Machine-learning estimates, not calculations

cubic MgAg(100)/cubic ZrRu(111) junction
functional: ML-predicted r²SCAN+rVV10
work of separation: 3 J/m2

tetragonal PbClF(001)/monoclinic Li₃TaO₄(001) junction
functional: ML-predicted r²SCAN+rVV10
work of separation: 0.58 J/m2

Co2Si-structured Ni₂Si(100) covered by Na(110)
functional: ML-predicted r²SCAN+rVV10
remark: this method has passed no lab check, and failed one on pairs that react
work of separation: 1.57 J/m2

fluorite-type PrH₂(110)/rhombohedral KNdTe₂(101̄4) junction
functional: ML-predicted r²SCAN+rVV10
remark: this method failed a lab check: work of separation
work of separation: 0.73 J/m2

Pnma YFeO3(100) on Pnma GeSe(001)
functional: ML-predicted r²SCAN+rVV10
work of separation: 0.77 J/m2

rhombohedral perovskite-structured LaAlO₃(101̄0) covered by Ca(001)
functional: ML-predicted r²SCAN+rVV10
remark: this method failed a lab check: a work of adhesion's change between two substrates
work of separation: 1.13 J/m2

tetragonal WSi₂(110)/tetragonal K₂MgH₄(001) junction
functional: ML-predicted r²SCAN+rVV10
remark: this method failed a lab check: work of separation
work of separation: 1.12 J/m2

P6/mmm TaB2(10-11) on P21/c SrBiO3(10-1)
functional: ML-predicted r²SCAN+rVV10
remark: this method failed a lab check: work of separation
work of separation: 2.78 J/m2

cubic MgPd(110)/cubic Ti₂C(100) junction
functional: ML-predicted r²SCAN+rVV10
work of separation: 2.39 J/m2

orthorhombic BaZnF₄(010)/tetragonal TlInTe₂(110) junction
functional: ML-predicted r²SCAN+rVV10
work of separation: 0.39 J/m2

hexagonal NbN(101̄0)/tetragonal MoSi₂(101) junction
functional: ML-predicted r²SCAN+rVV10
work of separation: 2.54 J/m2

tetragonal SrMoO₄(001)/trigonal SrSb₂O₆(101̄2) junction
functional: ML-predicted r²SCAN+rVV10
work of separation: 1.12 J/m2